Estimates, from a fitted model

For each compound: ML-estimated Debye temperature Θ_D [kelvins]; ML-estimated bulk modulus B [gigapascals]; ML-estimated formation energy [eV/at.]; ML-estimated melting point [K]
WZnBa2N4 = 292 90 -0.91 1700
In2Ca3P4 = 322 55 -0.95 1500
PtCdY = 216 99 -0.84 1600
Mg0.2Y0.8Pd1.25Sb = 234 97 -1.00 1600
NiBa = 152 29.2 -0.05 1000
Re4Cu3NaSi12 = 474 166 -0.22 1600
Li0.88Nb3O2.88N1.12 = 448 196 -2.08 2000
HoZn0.03GaCo3.97 = 339 138 -0.34 1500